ML estimates for known or invented materials (not simulated directly)

## YBe10Al10V2 [R3m]
ML-r2SCAN results
G: 100 GPa

## intermetallic ScVMn4 [No. 160]
ML-r2SCAN results
formation energy from the elements: -0.06 eV per atom

## single-layer ZrNCl contacted by In (001)
ML-r2SCAN+rVV10 results
unrelaxed W_sep: 0.29 J/m^2

## monolayer Bi2Te3 on Rh(111)
ML-r2SCAN+rVV10 results
unrelaxed W_sep: 1.89 J/m^2

## BaFe(CO3)2 [No. 2]
ML-r2SCAN+U results
electron effective mass m*: 6.6 m₀

## radium beryllium oxide (RaBe3O4) [No. 15], beryllium vacancy migration, ion charge: 1, path: the easiest
ML-r2SCAN on a learned potential's paths results
migration energy: 1.84 eV

## CaLaSiAg6 [C2/m], (111) surface
ML-r2SCAN results
WF: 3.44 eV

## rubidium lithium indium bromide (RbLi2InBr6) [No. 148], (10-11) face
ML-r2SCAN results
E_vac − E_VBM: 6.65 eV

## intermetallic Mg3Au4Zn2 [No. 12]
ML-r2SCAN results
free-carrier plasma frequency: 7.08 eV

## GaAs/GaAs0.875P0.125 heterostructure, pseudomorphic on GaSb(001)
ML-HSE06 + SOC results
remark: this method failed a lab check
conduction band offset (GaAs0.875P0.125 relative to GaAs): 0.07 eV

## Fm-3m Pt(110) on I4/mmm K2MgH4(001), fit 2
ML-r2SCAN+rVV10 results
remark: this method failed a lab check
work of separation: 1.66 J/m^2

## Sc(OH)3 [C2/m], (111) surface
ML-r2SCAN results
E_surf: 0.47 J/m^2